About these data: all values are estimated by a machine-learned model of the named method and are neither calculated nor measured. Some random noise has been added.

For a system consisting of Pt at an interstitial site at the interface of HfSi on Ge(110) (remark: an idealized interface), the ML-estimated r2SCAN segregation energy is -3.30 eV.
Evaluating the segregation energy (negative when the best interface site is more stable than a site inside the semiconductor) for a single N atom replacing Si at an interface site in the Nb (bcc)/Si(001) stack (remark: an idealized interface) with ML-estimated r2SCAN gives about -2.5 eV.
For the pairing energy (isolated neutral defects minus neutral pair, positive if bound) of Re at a site normally held by Si adjacent to Ru at a site normally held by Si in SiGe, ordered as zinc blende (the real alloy is random), ML-estimated HSE06 yields 0.53 eV.
The entry for a defect pair in SiGe, ordered as zinc blende (the real alloy is random) with Cr at a site normally held by Si next to the F_i defect records the ML-estimated HSE06 pair binding strength (energy by which the neutral pair lies below its separate neutral constituents) as 1.3 eV.
[ML-estimated HSE06] The complex binding energy (sum of the two neutral formation energies minus that of the neutral pair) for an extra S atom between lattice sites adjacent to the O_Si substitutional defect in SiGe (F-43m) is about 2.15 eV.
Here the dopant segregation energy (positive if the dopant prefers the semiconductor interior to every interface site) for the TiC (rock salt)/Si(111) heterointerface hosting an interstitial Na atom (remark: an idealized interface) is given by ML-estimated r2SCAN as -1.4 eV.
The predicted dopant segregation energy (best interface site relative to the semiconductor interior, negative if the interface is preferred) for the Yb3Si5 (AlB2 type with ordered vacancies)/Ge(001) heterointerface hosting an interstitial Ru atom (remark: an idealized interface), using ML-estimated r2SCAN, is about -3.3 eV.
With the ML-estimated HSE06 functional, the defect binding energy (pair and separate parts all uncharged, positive means bound) for La occupying one Si site paired with Re at a site normally held by Si at nearest-neighbour distance in SiGe (F-43m) works out to 0.9 eV.
For the binding energy (drop in energy from two distant neutral defects to one neutral pair) for the first-neighbour pair formed by the O interstitial and Ta at a site normally held by La in LaAlO3, the ML-estimated HSE06 value is 6.5 eV.
Our ML-estimated r2SCAN estimate of the relaxed work of separation (impurity left on the energetically preferred surface) for Os(0001) in contact with ZnO(10-10) (wurtzite structure) across an interface containing 4.0e14 atoms/cm² of B (remark: not checked against measurements) is about 2.2 J/m².
The entry for a single Sc interstitial in the interfacial region of Cu/Si(110) (remark: an idealized interface) records the ML-estimated r2SCAN interface segregation energy as about -1.6 eV.
We report the ML-estimated r2SCAN interface segregation energy for one Cr atom in an interstitial position at the amorphous Tb2O3/Si(001) interface (remark: an idealized interface; a learned potential made the glass) as -1.8 eV.
ML-estimated HSE06 puts the binding energy (drop in energy from two distant neutral defects to one neutral pair) for a defect pair in ZrSiO4 with the Sb_O substitutional defect next to vanadium at a site normally held by Si at 3.54 eV.
For the work of separation (relaxed separated slabs minus the joined interface, per unit area, with the impurity on its preferred side) of Cd(0001)/baddeleyite-type ZrO2(111) with 1.1e15 atoms/cm² of Cl between film and substrate (remark: this method failed a lab check: a work of adhesion's change between two substrates), ML-estimated r2SCAN+rVV10 yields 0.38 J/m².
